Estimated by a model fitted to DFT

[ML-estimated HSE06] alpha-Al2O3, Mo-Ca pair (Mo_Al–Ca_Al): binding energy for Fermi level at the valence band maximum (energy cost of separating the pair) = -0.32 eV
[ML-r2SCAN] TiC (space group Fm-3m, no. 225), diffusion of Ti-site Pt via Ti vacancies, rock-salt: migration barrier = 5.08 eV